ML estimates for materials that may not exist (not simulated directly)

ML-r²SCAN predicts that Er3Co19Si6Pd11Pt12 [P-3m1] (remark: 4f levels left out) has an estimated band gap of 0.00 eV. ML-r²SCAN predicts that hafnium zirconium nitride (Hf$_{2}$Zr$_{3}$N$_{4}$) [No. 12] has an estimated band gap of 0.00 eV. ML-r²SCAN gives hafnium germanide (Hf$_{6}$Ge) [No. 176] an estimated band gap of 0.00 eV. ML-r²SCAN gives Y2PdP2 [P-1] an estimated band gap of 0.00 eV. ML-r²SCAN predicts that strontium nickel germanide (SrNi$_{2}$Ge) [No. 166] has an estimated band gap of 0.00 eV. ML-r²SCAN gives Ni2RhGe [P4/mmm] an estimated band gap of 0.00 eV. ML-r²SCAN gives calcium gold boride (CaAu$_{6}$B$_{4}$) [No. 164] an estimated band gap of 0.00 eV. ML-r2SCAN+U predicts that neptunium iron tungsten oxide (NpFe$_{2}$WO$_{4}$) [No. 25] has an estimated band gap of 0.00 eV. ML-r²SCAN predicts that LaIn4Pd [Cmcm] has an estimated band gap of 0.00 eV. ML-r2SCAN+rVV10 gives Sr$_{2}$Bi$_{10}$Te$_{3}$O$_{23}$ [No. 139] an estimated band gap of 1.67 eV. ML-r²SCAN gives Al2Zn2Mo5As6O32 [P1] an estimated band gap of 1.25 eV. ML-r²SCAN predicts that SeRu8Ga23 [C2/c] has an estimated band gap of 0.00 eV.